A fitted model's guesses for real and hypothetical materials:

According to ML-DFT (r2SCAN), As2S9 (P63mc) has an AU of 1.77.

According to ML-DFT (r2SCAN), Co3ZrP (Cmcm) has an AU of 0.242.

According to ML-DFT (r2SCAN), hexagonal TcMnP2 (P63/mmc, no. 194) has an AU of 0.35.

At the ML-DFT (r2SCAN) level, hexagonal Ir2CO (P63/mmc, no. 194) shows an AU of 1.68.

According to ML-DFT (r2SCAN), orthorhombic FrRbRaSrBi2 (Pmc21, no. 26) has an AU of 0.64.

At the ML-DFT (r2SCAN) level, tetragonal Au4Zn3Ga (I4/mmm, no. 139) shows an AU of 10.4.

At the ML-DFT (r2SCAN) level, rhombohedral Si3F3Bi2 (R32, no. 155) shows an AU of 4.0.

According to ML-DFT (r2SCAN), Ca14YZn14Sn11 (P3) has an AU of 0.238.

According to ML-DFT (r2SCAN), tetragonal CaNiGaN (P4/nmm, no. 129) has an AU of 0.37.

According to ML-DFT (r2SCAN), CuPd3Pt2 (Cmmm) has an AU of 0.94.

According to ML-DFT (r2SCAN), orthorhombic Sr2Au3Zn (Fmmm, no. 69) has an AU of 0.45.

At the ML-DFT (r2SCAN) level, trigonal Y2ScCu (P3m1, no. 156) shows an AU of 0.165.

According to ML-DFT (r2SCAN), cubic InTi4Te8 (F-43m, no. 216) has an AU of 0.162.

At the ML-DFT (r2SCAN) level, NbNiPdGa (F-43m) shows an AU of 8.6.

According to ML-DFT (r2SCAN), orthorhombic CuCdRuO4 (Imma, no. 74) has an AU of 1.27.

At the ML-r2SCAN+U level, trigonal FeSc2AlO6 (P31m, no. 157) shows an AU of 0.144.